Learned estimates of DFT results for materials that may not exist (not calculations):

Task: estimate the ML-r2SCAN+rVV10 result for orthorhombic La<sub>12</sub>SnGe<sub>3</sub>As<sub>2</sub>S<sub>6</sub> (Pnc2).
Answer: hydrostatic bulk modulus 69 GPa

Task: estimate the ML-r²SCAN result for cubic technetium nickel ruthenium silicide TcNiRuSi (F-43m).
Answer: Young's modulus 201 GPa

Task: estimate the ML-r²SCAN result for Sr3AgSi2 (Pnma).
Answer: volume 29.8 Å³/atom

Task: estimate the ML-r²SCAN result for the (103) surface plane of tetragonal hafnium tin sulfide HfSnS (P4/nmm).
Answer: tensile surface stress averaged over directions 2.08 N/m

Task: estimate the ML-r2SCAN and r2SCAN+rVV10 result for orthorhombic PbYCuTe<sub>2</sub>Se (Cmcm).
Answer: refractive index 3.58

Task: estimate the ML-r²SCAN result for triclinic Rb<sub>2</sub>SeO<sub>3</sub> (P-1).
Answer: elastic constant (C11) 46 GPa

Task: estimate the ML-r2SCAN+rVV10 with HSE06 band edges result for antisite S on the F sublattice in monoclinic AsSF (P2<sub>1</sub>/m) (in the growth that favours it most) (remark: further charges may be stable).
Answer: formation energy with Fermi level at valence band top (charge +1) 0.26 eV

Task: estimate the ML-r2SCAN+rVV10 result for triclinic Al<sub>2</sub>ZnBi<sub>2</sub>H<sub>2</sub>S<sub>3</sub>Cl<sub>10</sub> (P-1).
Answer: vibrational free energy (298 K) 2 meV/atom